Q: What does ML-r2SCAN+rVV10 with HSE06 band edges give for Cu2ZnSiTe4(103) (I-42m) with a niobium tetratelluride (100) (P4/mcc) overlayer (remark: this method failed a lab check)?
A: The ΦBn is 0.7 eV.

Q: What does ML-r2SCAN+rVV10 with HSE06 band edges give for lithium peroxide (0001) (P63/mmc) with a ThNi2(10-10) (P6/mmm) overlayer (remark: this method failed a lab check)?
A: The ΦBn is 2.3 eV.